formula & symmetry & system & functional & defect formation energy [eV] \\
\hline
CrFeRuAl & Imm2 & neutral Al vacancy, Al-rich & ML-r2SCAN meta-GGA & 3.25 \\
tetragonal ErZnPSe & P4/nmm, no. 129 & neutral missing Se atom, Se-rich & ML-r2SCAN meta-GGA & 3.85 \\